Estimated by a model fitted to DFT

ML-predicted r²SCAN+rVV10 gives NdGa₂ (0001) (P6/mmm) grown on RuAl (110) (Pm3̄m) an ideal work of separation of 3.49 J/m2.
ML-predicted r²SCAN+rVV10 predicts that CoSi₂ (111) (Fm3̄m) grown on SrSn (010) (Cmcm) has an ideal work of separation of 1.43 J/m2.
ML-predicted r²SCAN+rVV10 predicts that Gd₂BiO₂ (103) (I4/mmm) grown on PtGe (001) (Pnma) has an ideal work of separation of 1.15 J/m2.
ML-predicted r²SCAN+rVV10 gives I-4 ZnAl2Te4(100) on P4/nmm BiOBr(001) an ideal work of separation of 0.14 J/m2.
ML-predicted r²SCAN+rVV10 predicts that Cmcm VB(010) on Pm-3m Ti3InN(111) has an ideal work of separation of 4.37 J/m2.
ML-predicted r²SCAN+rVV10 predicts that InGaN₂ (100) (Pmc2₁) [wurtzite (11-20)] grown on NaCl (110) (Fm3̄m) has an ideal work of separation of 0.7 J/m2.
ML-predicted r²SCAN+rVV10 predicts that P6/mmm SrPd5(10-10) on P212121 BeO2H2(011) (remark: this method failed a lab check: work of separation) has an ideal work of separation of 0.65 J/m2.
ML-predicted r²SCAN+rVV10 predicts that Cs (110) (Im3̄m) grown on TiRe (110) (Pm3̄m) has an ideal work of separation of 1.01 J/m2.
ML-predicted r²SCAN+rVV10 predicts that Al(001) on Ta2O5(111) (B-type pentoxide structure) (remark: this method failed a lab check: a work of adhesion's change between two substrates) has an ideal work of separation of 0.97 J/m2.
ML-predicted r²SCAN+rVV10 predicts that the Rh (001)/CaTiO₃ (001) interface (remark: this method failed a lab check: a work of adhesion's change between two substrates) has an ideal work of separation of 1.5 J/m2.
ML-predicted r²SCAN+rVV10 predicts that Fm-3m Au(110) on Fm-3m Cs2SnCl6(110) (remark: this method failed a lab check: work of separation) has an ideal work of separation of 0.33 J/m2.
ML-predicted r²SCAN+rVV10 gives WP₂ (111) (Cmc2₁) grown on TaN (101̄0) (P6̄m2) an ideal work of separation of 1.89 J/m2.
ML-predicted r²SCAN+rVV10 predicts that NiAs (101̄0) (P6₃/mmc) grown on NbAs (001) (I4₁md) has an ideal work of separation of 3.17 J/m2.
ML-predicted r²SCAN+rVV10 predicts that YPd₃ (100) (Pm3̄m) grown on TiC (100) (Fm3̄m) has an ideal work of separation of 2.46 J/m2.
ML-predicted r²SCAN+rVV10 predicts that TaGe₂ (0001) (P6₂22) grown on HfPdSn (110) (F4̄3m) (remark: this method failed a lab check: work of separation) has an ideal work of separation of 2.87 J/m2.
ML-predicted r²SCAN+rVV10 gives LuMg (100) (Pm3̄m) grown on Ca (111) (Fm3̄m) an ideal work of separation of 1.61 J/m2.
ML-predicted r²SCAN+rVV10 predicts that SrSn (010) (Cmcm) grown on MgGeN₂ (100) (Pna2₁) (remark: this method failed a lab check: work of separation) has an ideal work of separation of 1.53 J/m2.
ML-predicted r²SCAN+rVV10 gives Pt (100) (Fm3̄m) grown on Ag₂BaSnSe₄ (010) (I222) (remark: this method failed a lab check: work of separation) an ideal work of separation of 2.1 J/m2.
ML-predicted r²SCAN+rVV10 predicts that Fe₃Al₂Si₄ (010) (Cmcm) grown on ScB₂ (101̄1) (P6/mmm) has an ideal work of separation of 2.76 J/m2.
ML-predicted r²SCAN+rVV10 predicts that TiTc (110) (Pm3̄m) grown on CaO (100) (Fm3̄m) (remark: this method failed a lab check: work of separation) has an ideal work of separation of 0.96 J/m2.
ML-predicted r²SCAN+rVV10 gives PdHg (110) (P4/mmm) grown on Sb₂S₃ (100) (Pnma) (remark: this method failed a lab check: work of separation) an ideal work of separation of 0.67 J/m2.
ML-predicted r²SCAN+rVV10 predicts that Pb (111) (Fm3̄m) grown on RbLaS₂ (101̄4) (R3̄m) (remark: this method failed a lab check: work of separation) has an ideal work of separation of 0.46 J/m2.
ML-predicted r²SCAN+rVV10 predicts that ScB₁₂ (100) (Fm3̄m) grown on IrO₂ (100) (P4₂/mnm) has an ideal work of separation of 3.79 J/m2.
ML-predicted r²SCAN+rVV10 gives Dy (101̄0) (P6₃/mmc) grown on HfSi₂ (021) (Cmcm) an ideal work of separation of 2.99 J/m2.
ML-predicted r²SCAN+rVV10 predicts that P63/mmc Ru2B3(10-12) on P63/m Si3N4(11-20) (remark: this method failed a lab check: work of separation) has an ideal work of separation of 3.72 J/m2.
ML-predicted r²SCAN+rVV10 predicts that IrO₂ (101) (P4₂/mnm) grown on Ga₂AsP (001) (P4̄m2) [zincblende (100)] (remark: this method failed a lab check: work of separation) has an ideal work of separation of 1.58 J/m2.
ML-predicted r²SCAN+rVV10 gives Fd-3m Si(100) on Fm-3m KH(110) an ideal work of separation of 1.52 J/m2.
ML-predicted r²SCAN+rVV10 gives Ca₂AsI (0001) (R3̄m) grown on As₂S₃ (010) (P2₁/c) an ideal work of separation of 0.16 J/m2.
ML-predicted r²SCAN+rVV10 gives DyH₂ (111) (Fm3̄m) grown on BaPd (010) (Cmcm) an ideal work of separation of 0.82 J/m2.
ML-predicted r²SCAN+rVV10 gives HfS₂ (0001) (P3̄m1) grown on SiC₂N₄ (111) (Pn3̄m) an ideal work of separation of 0.57 J/m2.
ML-predicted r²SCAN+rVV10 gives YB₄ (110) (P4/mbm) grown on Pb (111) (Fm3̄m) an ideal work of separation of 1.82 J/m2.
ML-predicted r²SCAN+rVV10 predicts that Ag (111) (Fm3̄m) grown on NiSi₂ (110) (Fm3̄m) has an ideal work of separation of 1.97 J/m2.